Surrogate-model predictions

Calculations on H on Ge's site next to interstitial Li in germanium with surrogate HSE06 yield a complex binding energy, H_Ge(-3) + Li_i(+1) → H_Ge–Li_i(-2) of 1.02 eV.

With surrogate HSE06, we obtain for an extra, interstitial chromium atom beside silver in place of one carbon atom in C (Fd-3m) a reaction energy gain for Ag_C(-1) + Cr_i(+1) → Ag_C–Cr_i(0) of 5.08 eV.

With ML-predicted HSE06, we obtain for the Sr_Zr-Cu_i pair in monoclinic ZrO2 (P21/c) a pair binding energy (Sr_Zr(-2) + Cu_i(+1) → Sr_Zr–Cu_i(-1)) of 0.65 eV.

Calculations on the Se_P-Li_i complex in zinc-blende InP with estimated HSE06 yield a binding energy (positive if they attract) (Fermi level at mid-gap) of -0.4 eV.

With estimated HSE06, we obtain for N substituting for O paired with substitutional Y on the Sn sublattice in rutile SnO2 an association energy for N_O(+2) + Y_Sn(-1) → N_O–Y_Sn(+1) of 1.39 eV.

With ML-predicted HSE06, we obtain for a complex of aluminum replacing an indium atom and a molybdenum atom occupying an indium site in c-In2O3 a binding energy associated with Al_In(0) + Mo_In(+1) → Al_In–Mo_In(+1) of 0.01 eV.

With surrogate HSE06, we obtain for K on the Si sublattice and one Fe atom in place of a host Si atom side by side in hafnon, HfSiO4 a binding energy (positive if they attract) (Fe_Si(0) + K_Si(0) → Fe_Si–K_Si(0)) of 0.99 eV.

Calculations on a nearest-neighbor pair of a H interstitial and Sc substituting for Si in 3C-SiC with estimated HSE06 yield a binding energy of the complex formed via Sc_Si(-1) + H_i(+1) → Sc_Si–H_i(0) of 1.75 eV.

With ML-estimated HSE06, we obtain for a single Hf atom replacing In in the first coordination shell of substitutional S on the As site in CuAu-I ordered InGaAs2 (an ordered alloy) a binding energy in the neutral charge state of -0.19 eV.

Calculations on a vacancy left by a missing Si atom adjacent to the Cr interstitial in α-quartz SiO2 with surrogate HSE06 yield a binding energy (positive if they attract) (between neutral defects) of 7.01 eV.

With ML-estimated HSE06, we obtain for molybdenum substituting for gallium paired with a H_i interstitial in wurtzite GaN (P63mc) a neutral-state association energy of 1.5 eV.

Calculations on Ca on Hf's site next to Mg on Hf's site in HfZrO4 (Pc) (an ordered alloy) with ML-estimated HSE06 yield a binding energy of the complex formed via Ca_Hf(0) + Mg_Hf(-2) → Ca_Hf–Mg_Hf(-2) of 0.91 eV.

With ML-estimated HSE06, we obtain for Cl on Si's site next to interstitial H in silicon a E_B (neutral) of 2.42 eV.

Calculations on Li on Hf's site next to Zr on Hf's site in monoclinic HfO2 (P21/c) with ML-HSE06 yield a stabilization energy of the pair in Li_Hf(+1) + Zr_Hf(0) → Li_Hf–Zr_Hf(+1) of 0.01 eV.

With estimated HSE06, we obtain for As on N's site next to Si on N's site in 2H-AlN a pair binding energy (As_N(0) + Si_N(-1) → As_N–Si_N(-1)) of 0.2 eV.

Calculations on F on O's site next to Nb on Si's site in orthorhombic Si2N2O with surrogate HSE06 yield an energy lowering upon pairing, F_O(+1) + Nb_Si(0) → F_O–Nb_Si(+1) of 0.73 eV.

With ML-HSE06, we obtain for Ga on Zn's site next to interstitial N in zinc-blende ZnS (F-43m) a binding energy (positive if they attract) (between neutral defects) of 2.75 eV.

Calculations on a complex of an extra H atom between lattice sites and Cl substituting for O at nearest-neighbour separation in bixbyite Y2O3 with surrogate HSE06 yield a complex binding energy with E_F at mid-gap of -0.03 eV.

Calculations on the Ge_La-Hf_Al complex in rhombohedral LaAlO3 with estimated HSE06 yield a binding energy (positive if they attract) (Ge_La(+1) + Hf_Al(+1) → Ge_La–Hf_Al(+2)) of 0.25 eV.

With ML-HSE06, we obtain for B on Mg's site next to Lu on Mg's site in rock-salt MgO a pair binding energy (B_Mg(0) + Lu_Mg(+1) → B_Mg–Lu_Mg(+1)) of 0.47 eV.

With ML-predicted HSE06, we obtain for vanadium (V, which isn't a vacancy) on Ge's site next to interstitial Li in zinc-blende SiGe (F-43m) (an ordered alloy) a binding energy of the complex (EF = Ev + Eg/2, positive means attraction) of 0.63 eV.

With ML-estimated HSE06, we obtain for Ge on B's site next to La on B's site in bulk hexagonal BN a binding energy of the pair in charge state +2 of -0.13 eV.

Calculations on substitutional calcium on the gallium sublattice next to a beryllium interstitial in beta-Ga2O3 with ML-HSE06 yield a neutral binding energy of 4.33 eV.

Calculations on Hf at a Ti site beside substitutional F on the O sublattice in tetragonal SrTiO3 (I4/mcm) with ML-predicted HSE06 yield a binding energy (positive if they attract) (between neutral defects) of -0.18 eV.

With ML-estimated HSE06, we obtain for a nearest-neighbor pair of substitutional Cu on the La sublattice and Ag on the La site in hexagonal La2O3 (P-3m1) an energy lowering upon pairing, Ag_La(0) + Cu_La(+1) → Ag_La–Cu_La(+1) of 0.84 eV.

With ML-estimated HSE06, we obtain for K on the Ga sublattice in the first coordination shell of a vacancy left by a missing Ga atom in crystalline InGaZnO4, with Ga and Zn ordered in rows a fixed-charge binding energy (q = -4) of -0.31 eV.

With surrogate HSE06, we obtain for Ge on Al's site next to interstitial Cu in α-Al2O3 an energy lowering upon pairing, Ge_Al(-1) + Cu_i(-1) → Ge_Al–Cu_i(-2) of 1.55 eV.

With surrogate HSE06, we obtain for the V_O-Ti_i pair in rutile TiO2 (P42/mnm) an association energy for v_O(0) + Ti_i(0) → v_O–Ti_i(0) of 0.76 eV.

Calculations on Cl substituting for O in the first coordination shell of a single Ni interstitial in C-type Sc2O3 with ML-HSE06 yield a charge-conserving binding energy for Cl_O(-1) + Ni_i(0) → Cl_O–Ni_i(-1) of 0.86 eV.

Calculations on the C_Sn-Na_Sn complex in litharge-type SnO with estimated HSE06 yield a binding energy (attraction positive) for C_Sn(0) + Na_Sn(-1) → C_Sn–Na_Sn(-1) of 0.51 eV.

With estimated HSE06, we obtain for a single La atom replacing W in the first coordination shell of one Cr atom in an interstitial position in 2H-WSe2 a neutral binding energy of 2.53 eV.

With ML-HSE06, we obtain for the first-neighbour pair formed by the V_Zn defect and As occupying one Zn site in wurtzite ZnO a reaction energy gain for As_Zn(+3) + v_Zn(-1) → As_Zn–v_Zn(+2) of 2.17 eV.